Surrogate-model predictions

crystal & functional & remark & ideal work of separation [J m-2] \\
\hline
Fe (110) deposited on rutile-structured TiO2 (101) & surrogate r2SCAN+rVV10 & this method failed a lab check: a work of adhesion's change between two substrates & 2 \\
YGe (001) (Cmcm)/Cu (100) (Fm-3m) interface & surrogate r2SCAN+rVV10 & - & 2.3 \\
I4/mmm In(001) on C2/c BiVO4(010) & surrogate r2SCAN+rVV10 & this method failed a lab check: work of separation & 0.7 \\
VB2 (10-12) (P6/mmm)/Si (100) (Fd-3m) interface & surrogate r2SCAN+rVV10 & this method failed a lab check: work of separation & 3.2 \\
Fm-3m Cu(110) on F-43m BN(100) & surrogate r2SCAN+rVV10 & this method failed a lab check: work of separation & 2.8 \\
FeSn (10-10) (P6/mmm)/W (100) (Im-3m) interface & surrogate r2SCAN+rVV10 & - & 3.6 \\
Pd7Se4 (010) (P2_12_12)/TiSi2 (001) (Cmcm) interface & surrogate r2SCAN+rVV10 & - & 2.8 \\
Nb (110) (Im-3m)/La4Ti3O12 (0001) (R-3) interface & surrogate r2SCAN+rVV10 & this method failed a lab check: work of separation & 1.5 \\
Mg3NF3 (100) (Pm-3m)/Ba3In2O6 (001) (I4/mmm) interface & surrogate r2SCAN+rVV10 & - & 2.1 \\
Nb (110) (Im-3m)/Ba2Bi2O5 (011) (P2_1/c) interface & surrogate r2SCAN+rVV10 & this method failed a lab check: work of separation & 2.5 \\
Pd3S (111) (Cmcm)/Rh (111) (Fm-3m) interface & surrogate r2SCAN+rVV10 & - & 3.3 \\
TiSe2 (0001) (P-3m1)/Ag3Sn (001) (Pmmn) interface & surrogate r2SCAN+rVV10 & - & 0.7 \\
MnSb (10-10) (P6_3/mmc)/AlGaAs2 (100) (P-4m2) [zincblende (110)] interface & surrogate r2SCAN+rVV10 & this method failed a lab check: work of separation & 1.5 \\
HfB2 (0001) (P6/mmm)/Bi2Se3 (0001) (R-3m) interface & surrogate r2SCAN+rVV10 & this method failed a lab check: work of separation & 3 \\
Te (10-10) (P3_121)/Rh2S3 (100) (Pbcn) interface & surrogate r2SCAN+rVV10 & - & 0.9 \\
Pm-3m MgPd(100) on Fm-3m ThP(100) & surrogate r2SCAN+rVV10 & - & 2.5 \\
Sb2Te2Se (0001) (R-3m)/Ba2OTe (001) (P4/nmm) interface & surrogate r2SCAN+rVV10 & - & 0.3 \\
Pt2Si (112) (I4/mmm)/LaCuOSe (100) (P4/nmm) interface & surrogate r2SCAN+rVV10 & this method failed a lab check: work of separation & 1.2 \\
Ir (111) (Fm-3m)/Ba2ZrO4 (110) (I4/mmm) interface & surrogate r2SCAN+rVV10 & this method failed a lab check: work of separation & 1.6 \\
SrIn2P2 (10-10) (P6_3/mmc)/CsBr (110) (Pm-3m) interface & surrogate r2SCAN+rVV10 & - & 0.3 \\
Nb3Sn (111) (Pm-3n)/Sb2Te3 (0001) (R-3m) interface & surrogate r2SCAN+rVV10 & this method failed a lab check: work of separation & 2.4 \\
P42/mnm MoO2(100) on Pm-3m PaIr3(110) & surrogate r2SCAN+rVV10 & - & 2.3 \\
RuB2 (110) (Pmmn)/ScSb (100) (Fm-3m) interface & surrogate r2SCAN+rVV10 & - & 1.9 \\
Fm-3m ScSb(100) on P63/mmc V2AlC(0001) & surrogate r2SCAN+rVV10 & - & 3 \\